Calculated results with some random noise added

1. 4H-SiC (space group P63mc), Sc on Si's site next to Si on C's site: approximate HSE06 binding energy (positive if they attract) (Sc_Si(0) + Si_C(+1) + 2 h⁺ → Sc_Si–Si_C(+3)) 3.28 eV